compound, space group, system, theory, frequency below which heat is carried (50%) [cm-1]
BaSiTeO6, P-31c, absolute temperature 300 K, ML-r²SCAN, 76
K2TeBr6, Fm-3m, absolute temperature 300 K, ML-r²SCAN+rVV10, 36
Sb3W(CoO4)6, R3, absolute temperature 300 K, ML-r²SCAN+U, 63
Ho2NiCo4O10, P2_1/c, absolute temperature 300 K, ML-r²SCAN+U, 66
LaNb7O19, P-6c2, at 300 K, ML-r²SCAN, 74
Ba2CuS3, C2/c, absolute temperature 300 K, ML-r²SCAN, 34
Sr2Zn2O2TeSe, P3m1, absolute temperature 300 K, ML-r²SCAN, 56
PbCd2HfO6, R3, at 300 K, ML-r²SCAN, 44
Na2ScInO4, P-3m1, absolute temperature 300 K, ML-r²SCAN, 102
MgHgTe2, Cm, at 300 K, ML-r²SCAN+rVV10, 23
Rb2Dy2PbO7, P1, absolute temperature 300 K, ML-r²SCAN, 39
SrMnF5, P2_12_12_1, absolute temperature 300 K, ML-r²SCAN+U, 43
Sr2Mg2O2TeSe, P3m1, absolute temperature 300 K, ML-r²SCAN, 65
ZnGaAlSe4, P2_1, absolute temperature 300 K, ML-r²SCAN+rVV10, 38
ZnBeS2, Pna2_1, absolute temperature 300 K, ML-r²SCAN, 52
MoFeSn, F-43m, absolute temperature 300 K, ML-r²SCAN, 87